Properties predicted by machine learning for materials that may not exist (not simulated directly):

ML-r2SCAN+rVV10 run on amorphous 84.4SiO2-12.1Al2O3-3.5Sc2O3 (mol%) (remark: a learned potential made the glass) finished: Young modulus = 74 GPa
an ML model of a dielectric-dependent hybrid with spin–orbit coupling run on interface of PbZr0.25Sn0.75O3 with Ba0.5Ca0.5Zr0.25Hf0.75O3, strained to LaScO3 (001) (remark: this method failed a lab check) finished: VBO (PbZr0.25Sn0.75O3 − Ba0.5Ca0.5Zr0.25Hf0.75O3) = 1.01 eV
ML-r²SCAN run on AgInGeS4 (No. 82), (100) surface plane, from the bulk band edges finished: IP = 6.95 eV
ML-r²SCAN run on GaAlS3 (No. 12), (100) surface plane, from the bulk band edges finished: IP = 6.39 eV
ML-HSE06 with spin–orbit coupling run on interface of InGaAs (In content 18.75%) with In0.1875Al0.1875Ga0.625As0.4375P0.5625, strained to GaAs (001) (remark: this method failed a lab check) finished: CBO (In0.1875Al0.1875Ga0.625As0.4375P0.5625 − In0.1875Ga0.8125As) = 0.49 eV
ML-r²SCAN run on Mn5Ge (No. 65), (010) surface plane finished: workfunction = 4.15 eV
ML-r2SCAN on a learned potential's paths run on LiLaC (P4/mmm), La migration by the vacancy mechanism, path: the easiest finished: activation energy for migration = 1.01 eV
ML-r²SCAN run on AlYTe4 (P4/nbm) finished: G = 21.9 GPa